Machine-learning estimates, not calculations

Pmmn Cu3Ge(001) on Fd-3m Ge(110) by ML-predicted r2SCAN+rVV10 (remark: this method failed a lab check: work of separation) => work of separation 1.86 J/m²
barium metaplumbate (121)/sodium selenide (110) by ML-predicted r2SCAN+rVV10 => work of separation 0.83 J/m²
Pm-3m FeCo(110) on Fd-3m Si(110) by ML-predicted r2SCAN+rVV10 (remark: this method failed a lab check: work of separation) => work of separation 3.7 J/m²
Cmcm ZrSi(010) on F-43m ZnS(100) by ML-predicted r2SCAN+rVV10 (remark: this method failed a lab check: work of separation) => work of separation 1.45 J/m²
Ca(001) on Al2O3(01−12) (corundum structure) by ML-predicted r2SCAN+rVV10 (remark: this method failed a lab check: a work of adhesion's change between two substrates) => work of separation 1.21 J/m²
nickel (111)/cesium auride (110) by ML-predicted r2SCAN+rVV10 (remark: this method failed a lab check: work of separation) => work of separation 1.33 J/m²
nickel nitride (0001)/molybdenum (100) by ML-predicted r2SCAN+rVV10 => work of separation 4.82 J/m²
Ta2AlC (0001)/magnesium cyanamide (01-12) by ML-predicted r2SCAN+rVV10 (remark: this method failed a lab check: work of separation) => work of separation 1.53 J/m²
hafnium (10-10)/zirconium trialuminide (001) by ML-predicted r2SCAN+rVV10 => work of separation 3.44 J/m²
Y4C5 (100)/TiRu (100) by ML-predicted r2SCAN+rVV10 => work of separation 2.59 J/m²
HfMo2 (100)/VRh3 (100) by ML-predicted r2SCAN+rVV10 => work of separation 5.37 J/m²
YbHg (100)/sodium octafluoroprotactinate(V) (110) by ML-predicted r2SCAN+rVV10 (remark: this method failed a lab check: work of separation) => work of separation 1.08 J/m²
scandium fluoride (110)/cesium auride (110) by ML-predicted r2SCAN+rVV10 => work of separation 0.51 J/m²
tantalum (100)/HoRh (110) by ML-predicted r2SCAN+rVV10 => work of separation 3.65 J/m²
titanium trialuminide (112)/tantalum(V) nitride (001) by ML-predicted r2SCAN+rVV10 (remark: this method failed a lab check: work of separation) => work of separation 2.13 J/m²
P6/mmm LaZn5(0001) on P21/c Pt5Se4(001) by ML-predicted r2SCAN+rVV10 => work of separation 1.94 J/m²